ML estimates for real and hypothetical materials (not simulated directly)

[ML-r2SCAN with HSE06 band edges] BaTb2In2O7 (space group P42/mnm), Tb on In's site (remark: further charges may be stable; 4f levels left out): trap level E_t − E_v (+/0) = 0.4 eV